Estimates, from a fitted model

For each compound: ML-estimated melting point [K]; ML-estimated thermal conductivity k [W/(cm K)]
Pr26Ga9Os8 = 1100, 0.0087
Rb13Tb3Se2Cl30 = 810, 0.00496
Ba2H3Cl = 1100, 0.0219
NdAl15Mn9 = 1500, 0.114
Cs2PdS2 = 1100, 0.0121
Hf5Si3 = 2800, 0.180
Rb6Ba2W4S17 = 1000, 0.0076
InAuO3 = 1400, 0.072
TaC0.9212N0.0188 = 4000, 0.53
SNi2 = 1200, 0.103
AgInOTe = 1100, 0.0201
NSn = 1300, 0.320
YInAg = 1300, 0.184
Rb3TbCl6 = 1100, 0.0086
TiSn = 1600, 0.0442
RbBaF3 = 1300, 0.0189